Nb2AlB2 [Immm, #71]; ML-r²SCAN; energy of formation: -0.66 eV/atom
CuPd(110)–zircon-structured HfSiO4(101) interface; ML-r2SCAN+rVV10 with HSE06 band edges; electron barrier: 4.14 eV
tetragonal BaNb4O6(001) contact on tetragonal AgGaTe2(110); ML-r2SCAN+rVV10 with HSE06 band edges (remark: this method failed a lab check); electron barrier: 0.45 eV
CuAlSn2 [C2/m, #12]; ML-r2SCAN, from the Fermi surface; mean plasma frequency: 7.16 eV
Ta [Im-3m], dilute Sn solute; ML-r²SCAN; heat of solution from its element: -0.36 eV
ScPt7As2 [I4/mmm, #139], (103)-oriented surface; ML-RPBE; adsorption energy of H by RPBE: -0.36 eV
Na2PbGeO4 [Pmmn, #59]; ML-HSE06; predicted band gap: 4.20 eV
Tl2Ba2Mg11Sb2F34 [P-1]; ML-r²SCAN; mean lattice thermal conductivity with one isotope of each element at 300 K by the Boltzmann equation in r2SCAN: 1.12 W/(m K)